Every entry in this file is a machine-learned estimate of what the listed functional would return, not a calculated or measured result. Some random noise has been added.

Question: For the N interstitial held at a vacant site bordered by two N in substitutional positions in α-germanium, what is the sequential binding energy (energy with which the preformed neutral cluster holds one further neutral interstitial) in ML-predicted hybrid DFT (HSE06)? Answer: 2.6 eV.
Our ML-predicted hybrid DFT (HSE06) estimate of the pair stabilization energy (energy saved by combining two neutral defects into a neutral complex) for substitutional Mg on the W site and C at a site normally held by S side by side in 1L tungsten disulfide is 1.3 eV.
ML-predicted DFT (r2SCAN) relaxed work of separation (cost per unit area of detaching the film, with the impurity on the more favourable face) for a film of platinum(111) on lanthanum oxide (0001) with B at a coverage of 1/2 ML at the interface (remark: not checked against measurements): 1.5 J/m^2.
The ML-predicted hybrid DFT (HSE06) functional places the binding energy (positive if they attract) (between neutral defects) for an arsenic-for-oxygen substitution next to a bromine-for-oxygen substitution (As$_{\mathrm{O}}$–Br$_{\mathrm{O}}$) in m-hafnium(IV) oxide at about 3.5 eV.
